{"formula": "V5Ge3", "sg": "P63/mcm", "xc": "ML-DFT-r2SCAN", "plasma frequency [eV]": 1.56}
{"formula": "orthorhombic MgAlB14", "xc": "ML-DFT-r2SCAN", "plasma energy ħω_p (r2SCAN) [eV]": 2.44}
{"formula": "trigonal BiPbTeO6", "sg": "P-31c, no. 163", "xc": "ML-DFT-r2SCAN", "plasma frequency [eV]": 2.29}
{"formula": "tetragonal Al3Sr5", "sg": "P4/mmm, no. 123", "xc": "ML-DFT-r2SCAN", "plasma frequency [eV]": 2.70}
{"formula": "orthorhombic RaSr2RuO5", "sg": "Immm, no. 71", "xc": "ML-DFT-r2SCAN", "plasma frequency [eV]": 1.74}
{"formula": "monoclinic Ni2Co3O8", "sg": "C2/m, no. 12", "xc": "ML-DFT-r2SCAN", "plasma frequency [eV]": 1.28}
{"formula": "cubic FeIn3", "sg": "Fm-3m, no. 225", "xc": "ML-DFT-r2SCAN", "plasma frequency [eV]": 3.46}
{"formula": "monoclinic Ti5VFe6", "sg": "C2/m, no. 12", "xc": "ML-DFT-r2SCAN", "plasma frequency [eV]": 4.10}
{"formula": "Zn2Ni8Pd11W2Au8", "sg": "P2/m", "xc": "ML-DFT-r2SCAN", "plasma frequency [eV]": 3.26}
{"formula": "tetragonal Ta2Ru5MgB2", "sg": "P4/mbm, no. 127", "xc": "ML-DFT-r2SCAN", "plasma frequency [eV]": 3.60}
{"formula": "hexagonal Ti2Si", "sg": "P-62m, no. 189", "xc": "ML-DFT-r2SCAN", "plasma frequency [eV]": 2.68}
{"formula": "MgAlF6", "sg": "Fm-3m", "xc": "ML-DFT-r2SCAN", "plasma frequency [eV]": 1.44}